ML estimates (not first-principles results).

ML-r2SCAN+U predicts that the monoclinic AgBe(SO₄)F(100) surface (space group C2/c) has an ionization potential (IP) of 7.17 eV.
ML-r²SCAN gives the rhombohedral ordered GeS₀.₅Se₀.₅(0001) surface (space group R3̄m) an ionization potential (IP) of 4.49 eV.
ML-r²SCAN gives the monoclinic Mg₃TeO₆(012) surface (space group P2₁/c) an ionization potential (IP) of 6.19 eV.
ML-r²SCAN gives the triclinic MnH₆C₂P₂O₆(010) surface (space group P1̄) an ionization potential (IP) of 5.31 eV.
ML-r²SCAN predicts that the (001) surface of Gd2Zn2O5 (space group Pca21) has an ionization potential (IP) of 5.48 eV.
ML-GGA-PBEsol predicts that the hexagonal Mg₁₉SiN₁₀Te₂(202̄3) surface (space group P6₃/mmc) has an ionization potential (IP) of 3.53 eV.
ML-r2SCAN+U predicts that the trigonal Ba₉Mg₃GeSb₆O₂₉(011̄1) surface (space group P3̄m1) has an ionization potential (IP) of 4.74 eV.
ML-r²SCAN predicts that the monoclinic NaZnSnSb(100) surface (space group P2₁) has an ionization potential (IP) of 3.53 eV.
ML-r2SCAN+rVV10 predicts that the rhombohedral CsLaS₂(101̄4) surface (space group R3̄m) has an ionization potential (IP) of 4.55 eV.
ML-r²SCAN gives the stannite-type Cu₂MgSnS₄(001) surface an ionization potential (IP) of 5.20 eV.
ML-r²SCAN predicts that the tetragonal Sc₂Zn₂SiSe₇(100) surface (space group I4̄) has an ionization potential (IP) of 6.11 eV.
ML-r²SCAN gives the monoclinic Sc₆Mn₃Ga₉Se₂N₁₄(010) surface (space group Cm) an ionization potential (IP) of 4.14 eV.
ML-r²SCAN gives the orthorhombic Mo₂B₉As₁₃(001) surface (space group Amm2) an ionization potential (IP) of 5.06 eV.
ML-r²SCAN predicts that the tetragonal Li₂CuSb(101) surface (space group P4/nmm) has an ionization potential (IP) of 2.84 eV.
ML-r²SCAN predicts that the monoclinic Ag₄In₃Al(WO₄)₈(201̄) surface (space group C2/m) has an ionization potential (IP) of 6.53 eV.
ML-r2SCAN+rVV10 predicts that the tetragonal Cs₂LiScAs₂(112) surface (space group P4̄m2) has an ionization potential (IP) of 2.89 eV.
ML-r²SCAN gives the triclinic KCu(SO₄)₂(113̄) surface (space group P1̄) an ionization potential (IP) of 7.99 eV.
ML-r²SCAN predicts that the rhombohedral Ca₆CdZr(BO₃)₆(32̄1̄2) surface (space group R3̄) has an ionization potential (IP) of 5.80 eV.
ML-r²SCAN predicts that the cubic NiAlCr₄S₈(110) surface (space group F4̄3m) has an ionization potential (IP) of 5.40 eV.
ML-r²SCAN gives the rhombohedral KTaO₃(011̄8) surface (space group R3̄c) an ionization potential (IP) of 6.05 eV.
ML-r²SCAN gives the rhombohedral CoCdO₂(011̄2) surface (space group R3̄m) an ionization potential (IP) of 4.32 eV.
ML-r²SCAN gives the rhombohedral K₆WO₆(101̄1) surface (space group R3̄) an ionization potential (IP) of 2.43 eV.
ML-r²SCAN predicts that the rhombohedral Cs₂BaP₂O₆(101̄0) surface (space group R3̄m) has an ionization potential (IP) of 4.08 eV.
ML-r2SCAN+rVV10 predicts that the rhombohedral SrSn₃Se₄(011̄5) surface (space group R3̄m) has an ionization potential (IP) of 4.09 eV.